Estimated by a model fitted to DFT

Pd5B2 (201)/Ni3C (01-12)
functional: ML-estimated r2SCAN+rVV10
work of separation per unit area: 4.09 J/m2

β-Co (100)/SiO2 (101) [I-42d]
functional: ML-estimated r2SCAN+rVV10
remark: this method failed a lab check: work of separation
work of separation per unit area: 1.92 J/m2

Pt2Ge (10-10)/V2AlC (0001)
functional: ML-estimated r2SCAN+rVV10
work of separation per unit area: 4.94 J/m2

TaB2 (10-11)/BeSiN2 (100)
functional: ML-estimated r2SCAN+rVV10
remark: this method failed a lab check: work of separation
work of separation per unit area: 2.24 J/m2

ScGe (111)/WSe2 (0001)
functional: ML-estimated r2SCAN+rVV10
remark: this method failed a lab check: work of separation
work of separation per unit area: 0.39 J/m2

P63/mmc Ti3SiC2(0001) on P6/mmm SrPd5(11-21)
functional: ML-estimated r2SCAN+rVV10
work of separation per unit area: 4.41 J/m2

R-3c RhF3(01-12) on P21/m TiS3(001)
functional: ML-estimated r2SCAN+rVV10
work of separation per unit area: 0.52 J/m2

MgAg (100)/In2Si2O7 (110)
functional: ML-estimated r2SCAN+rVV10
remark: this method failed a lab check: work of separation
work of separation per unit area: 2.2 J/m2

Ti2C (111)/LaPd3 (111)
functional: ML-estimated r2SCAN+rVV10
work of separation per unit area: 3.85 J/m2

P63/mmc Tc(0001) on Pnma LaBO3(100)
functional: ML-estimated r2SCAN+rVV10
remark: this method failed a lab check: work of separation
work of separation per unit area: 1.45 J/m2

CuAl2 (211)/Ba3As2O8 (0001)
functional: ML-estimated r2SCAN+rVV10
remark: this method failed a lab check: work of separation
work of separation per unit area: 0.48 J/m2

InTe (100)/Cs (110)
functional: ML-estimated r2SCAN+rVV10
work of separation per unit area: 0.75 J/m2

LaCu2 (10-10)/Mg2Si (110)
functional: ML-estimated r2SCAN+rVV10
remark: this method failed a lab check: work of separation
work of separation per unit area: 2.3 J/m2

Hf2Ge (101)/KSnAs (10-10)
functional: ML-estimated r2SCAN+rVV10
remark: this method failed a lab check: work of separation
work of separation per unit area: 1.29 J/m2

MgAu (100)/Te (10-10)
functional: ML-estimated r2SCAN+rVV10
remark: this method failed a lab check: work of separation
work of separation per unit area: 1.71 J/m2

Ir2Si (010)/Fe (110)
functional: ML-estimated r2SCAN+rVV10
work of separation per unit area: 4.64 J/m2

TmMg (110)/Rh (111)
functional: ML-estimated r2SCAN+rVV10
work of separation per unit area: 4.45 J/m2

BaZrO3 (110)/trigonal SiO2 (01-11)
functional: ML-estimated r2SCAN+rVV10
work of separation per unit area: 2.45 J/m2

Cmcm ScGe(111) on I4/m Ga2Te5(101)
functional: ML-estimated r2SCAN+rVV10
remark: this method failed a lab check: work of separation
work of separation per unit area: 1.02 J/m2

Pca21 HfO2(110) on P-43m Cu3NbSe4(110)
functional: ML-estimated r2SCAN+rVV10
work of separation per unit area: 0.87 J/m2

Li (110)/ZrH2 (101)
functional: ML-estimated r2SCAN+rVV10
work of separation per unit area: 1.42 J/m2

Sc2Te3 (001)/SiO2 (001) [I-42d]
functional: ML-estimated r2SCAN+rVV10
work of separation per unit area: 1.1 J/m2

HfO2 (101) (tetragonal zirconia type)/Pd (001) interface
functional: ML-estimated r2SCAN+rVV10
remark: this method failed a lab check: a work of adhesion's change between two substrates
interface separation energy: 1.36 J/m2

Ta (111)/BaAg2 (011)
functional: ML-estimated r2SCAN+rVV10
work of separation per unit area: 1.89 J/m2

Co2MnGa (110)/TaIr3 (100)
functional: ML-estimated r2SCAN+rVV10
work of separation per unit area: 5.39 J/m2

rhombohedral CuAlO2 (01-12)/NaI (100)
functional: ML-estimated r2SCAN+rVV10
work of separation per unit area: 0.37 J/m2

rutile-type RuO2 (110)/Hf (0001) interface
functional: ML-estimated r2SCAN+rVV10
remark: this method has passed no lab check, and failed one on pairs that react
interface separation energy: 5.72 J/m2

HoTe (100)/PrHg (100)
functional: ML-estimated r2SCAN+rVV10
work of separation per unit area: 1.41 J/m2

FePt (100)/TiW (100) [bcc (100)]
functional: ML-estimated r2SCAN+rVV10
work of separation per unit area: 5.19 J/m2

Pd4S (001)/Cu3VS4 (110)
functional: ML-estimated r2SCAN+rVV10
remark: this method failed a lab check: work of separation
work of separation per unit area: 1.95 J/m2

NaMgAs (101)/cubic CdSe (100)
functional: ML-estimated r2SCAN+rVV10
work of separation per unit area: 0.87 J/m2

Sb2Te3 (0001)/AlNbO4 (001)
functional: ML-estimated r2SCAN+rVV10
work of separation per unit area: 0.27 J/m2